Estimates, from a fitted model

# ML-estimated fundamental gap [eV]; ML-estimated enthalpy of formation [eV/atom]; ML-estimated hardness [GPa]; ML-estimated elastic modulus E [GPa]
CePd2WO6 = 1.59 -2.05 7.1 115
BaIn2O14Ta4 = 3.63 -2.88 9 192
HgSAs4In4 = 0.35 -0.29 2.5 63
P3Se9Zn2 = 1.97 -0.33 1.6 24.3
Sr9Li5B7O21F2 = 6.39 -3.06 5.1 93
Sr2Mg(BiSe3)2 = 1.02 -1.21 1.4 59
Cd3.6Zn0.4Sb3 = 0.44 -0.08 1.4 43.0
TlBi2S4Cl = 1.28 -0.48 0.9 43.5